Crystal, Symmetry, Case, Method, Remark, Result
Na3WN3O12, R3c, "(11-20) surface, from the bulk band edges", ML-HSE06, -, ionization potential (IP) 8.02 eV
Fm-3m AgBr(110) on Pnma YF3(010), -, -, ML-r2SCAN+rVV10, this method failed a lab check, W_sep 0.35 J m-2
NbO6SnU, #163, -, ML-r2SCAN+U, -, average electron effective mass 3.8 m₀
Co2K4N7W2, #2, -, ML-r2SCAN, -, estimated energy band gap 0.38 eV
Cu3Se2 on BeTe(110), -, -, ML-r2SCAN with HSE06 band edges, this method failed a lab check, barrier height ΦBn 2.02 eV
Gd3O4Br, Cmcm, -, ML-r2SCAN, -, estimated energy band gap 4.36 eV
a-Sn0.44S0.29Te0.16Ge0.11, -, -, ML-r2SCAN with HSE06's shift, a learned potential made the glass; this method failed a lab check, estimated optical band gap (Tauc) 0.49 eV
Bi11CuZr20, #55, -, ML-r2SCAN, -, estimated energy band gap 0.00 eV
3C-SiC(110)–ReSi interface, -, -, ML-r2SCAN with HSE06 band edges, this method failed a lab check, barrier height ΦBn 0.57 eV
"junction between β-In0.25Al0.75GaO3 and β-Al1.25In0.25Ga0.5O3, coherently strained to (001)-oriented β-Al1.5In0.5O3", -, -, an ML model of a dielectric-dependent hybrid+SOC, this method failed a lab check, barrier height for holes going from β-Al0.75In0.25GaO3 to β-Al1.25In0.25Ga0.5O3 0.20 eV
C16Ca3Cl3Na (0001), #156, -, ML-r2SCAN+rVV10, -, work function φ 3.70 eV
Ga5Sb2, #25, -, ML-r2SCAN, -, bulk elastic modulus 51.3 GPa
amorphous aluminum silicon oxynitride (Al0.75Si0.25O0.953N0.448), -, -, ML-r2SCAN+rVV10, a learned potential made the glass, formation energy E_f -2.50 eV per atom
NiRh2Si (001), #63, -, ML-r2SCAN, -, surface energy 2.16 J m-2
O4TaV2, #88, "Ta vacancy migration, ion charge: 2, path: the easiest", ML-HSE06 on a learned potential's paths, -, activation energy for migration 2.10 eV
HfO20Sn9 (10-1), #12, -, ML-r2SCAN, -, ionization potential (IP) 7.62 eV
NbIr on an a-Al2O3 substrate, -, -, ML-r2SCAN, a learned potential made the glass, unrelaxed work of separation 2.72 J m-2
amorphous Si73W18Sn9 oxide, -, -, ML-r2SCAN+rVV10, a learned potential made the glass, formation energy E_f -2.66 eV per atom
Au4K3Pt3Sn, #187, -, ML-r2SCAN, -, bulk elastic modulus 70 GPa
film of Cs(110) on Ca3BiN(110), -, -, ML-r2SCAN+rVV10 with HSE06 band edges, this method failed a lab check, barrier height ΦBn 0.44 eV
PrGaPo2, R-3m, -, ML-r2SCAN+rVV10, -, average electron effective mass 0.42 m₀
CaSe2Sr, #129, -, ML-HSE06, -, estimated energy band gap 2.99 eV
a-S0.83Ge0.11Si0.06, -, -, ML-HSE06, a learned potential made the glass, estimated bandgap energy with band tails omitted 3.25 eV
Al0.75Ga0.25As0.875Sb0.125/In0.0625Al0.9375As on In0.0625Al0.9375As(001), -, -, ML-HSE06+SOC, this method failed a lab check, barrier height for holes going from Al0.75Ga0.25As0.875Sb0.125 to In0.0625Al0.9375As 0.33 eV